Estimates for ideal, clean interfaces

Hf-terminated SrHfO3 (101) with a Li (110) overlayer | ML-estimated r²SCAN+rVV10 (remark: this method failed a lab check: a work of adhesion's change between two substrates) | work of separation W_sep: 1.3 J/m2
bcc Li (110)/trigonal CaMg2Bi2 (10-11) | ML-estimated r²SCAN+rVV10 (remark: this method failed a lab check: work of separation) | work of separation W_sep: 0.9 J/m2
Pm-3m CoAl(100) on Pnma PtGe(101) | ML-estimated r²SCAN+rVV10 | work of separation W_sep: 4.3 J/m2
cubic LaSe (100)/tetragonal V3B2 (201) | ML-estimated r²SCAN+rVV10 | work of separation W_sep: 2.1 J/m2
Pm-3m ScPt(110) on P-3m1 TiS2(0001) | ML-estimated r²SCAN+rVV10 (remark: this method failed a lab check: work of separation) | work of separation W_sep: 1.8 J/m2
Pm-3n V3Si(111) on P-3m1 PtSe2(0001) | ML-estimated r²SCAN+rVV10 | work of separation W_sep: 2.7 J/m2
rutile-type GeO2 (100) with an Al (111) overlayer | ML-estimated r²SCAN+rVV10 (remark: this method failed a lab check: a work of adhesion's change between two substrates) | work of separation W_sep: 1.5 J/m2
Fm-3m Au(110) on P63/mmc ZrNi3(10-10) | ML-estimated r²SCAN+rVV10 | work of separation W_sep: 3.7 J/m2
rhombohedral Ga2O3 (0001)/hexagonal MoS2 (0001) | ML-estimated r²SCAN+rVV10 | work of separation W_sep: 0.5 J/m2
cubic VN (100)/orthorhombic Ni3B (010) | ML-estimated r²SCAN+rVV10 | work of separation W_sep: 3.1 J/m2
Im-3m Na(110) on R-3c LaAlO3(11-20) | ML-estimated r²SCAN+rVV10 (remark: this method failed a lab check: work of separation) | work of separation W_sep: 0.7 J/m2
cubic HfRu (110)/orthorhombic Zr3AlN (021) | ML-estimated r²SCAN+rVV10 | work of separation W_sep: 3.9 J/m2
pyrochlore Bi2Ru2O7 (111)/rhombohedral RbLaS2 (0001) | ML-estimated r²SCAN+rVV10 (remark: this method failed a lab check: work of separation) | work of separation W_sep: 0.4 J/m2
orthorhombic Pd3Te2 (021)/cubic Si (111) | ML-estimated r²SCAN+rVV10 (remark: this method failed a lab check: work of separation) | work of separation W_sep: 2.5 J/m2
orthorhombic PtF4 (100)/foordite SnNb2O6 (100) | ML-estimated r²SCAN+rVV10 | work of separation W_sep: 1.3 J/m2
cubic BAs (100)/tetragonal KAlF4 (001) | ML-estimated r²SCAN+rVV10 | work of separation W_sep: 0.1 J/m2
orthorhombic SrZnO2 (001)/β-YSF (0001) | ML-estimated r²SCAN+rVV10 | work of separation W_sep: 1.4 J/m2
rutile RuO2 (110)/tetragonal HgCdTe2 (100) [zincblende (110)] | ML-estimated r²SCAN+rVV10 (remark: this method failed a lab check: work of separation) | work of separation W_sep: 1 J/m2
hexagonal PdTe (10-10)/bcc W (100) | ML-estimated r²SCAN+rVV10 | work of separation W_sep: 3.2 J/m2
O-terminated PtCoO2 (01−11) with a Sc (0001) overlayer | ML-estimated r²SCAN+rVV10 (remark: this method has passed no lab check, and failed one on pairs that react) | work of separation W_sep: 5.1 J/m2
tungsten carbide-type TaN (10−10) with an Al3Sc (111) overlayer | ML-estimated r²SCAN+rVV10 (remark: this method has passed no lab check, and failed one on pairs that react) | work of separation W_sep: 2.1 J/m2
Pm-3m PrHg(110) on Pm-3m Fe4N(111) | ML-estimated r²SCAN+rVV10 | work of separation W_sep: 2.9 J/m2
Al(111) on ZrO2(001) (baddeleyite structure) | ML-estimated r²SCAN+rVV10 (remark: this method failed a lab check: a work of adhesion's change between two substrates) | work of separation W_sep: 1.3 J/m2
I4/mmm Pa(110) on 4H SiC(0001)A | ML-estimated r²SCAN+rVV10 (remark: this method failed a lab check: work of separation) | work of separation W_sep: 5.4 J/m2
Zr-terminated CaZrO3 (010) with a Ti (0001) overlayer | ML-estimated r²SCAN+rVV10 (remark: this method failed a lab check: a work of adhesion's change between two substrates) | work of separation W_sep: 2.4 J/m2
tetragonal KGa3 (112)/stannite Cu2CdSnTe4 (001) | ML-estimated r²SCAN+rVV10 | work of separation W_sep: 0.8 J/m2
P-62m Pd2Si(0001) on I4/mcm Pt3Ge(101) | ML-estimated r²SCAN+rVV10 | work of separation W_sep: 3.1 J/m2
spinel MgSc2S4 (110)/cubic CdSe (110) | ML-estimated r²SCAN+rVV10 | work of separation W_sep: 0.6 J/m2
C2/m Nb6C5(11-1) on Fm-3m NiSi2(110) | ML-estimated r²SCAN+rVV10 | work of separation W_sep: 2.8 J/m2
Pd2Si (0001) with an Al (111) overlayer | ML-estimated r²SCAN+rVV10 (remark: this method has passed no lab check, and failed one on pairs that react) | work of separation W_sep: 2.8 J/m2
Fd-3m HfW2(100) on Pnma Cr3C2(001) | ML-estimated r²SCAN+rVV10 | work of separation W_sep: 5.5 J/m2
cubic MgAg (111)/emplectite BiCuS2 (100) | ML-estimated r²SCAN+rVV10 (remark: this method failed a lab check: work of separation) | work of separation W_sep: 1.4 J/m2